Machine-learning estimates, not calculations

compound, method, remark, interface separation energy [J/m²]
Im-3m Nb(110) on I-42d SiO2(001), ML-r2SCAN+rVV10, this method failed a lab check: work of separation, 2.73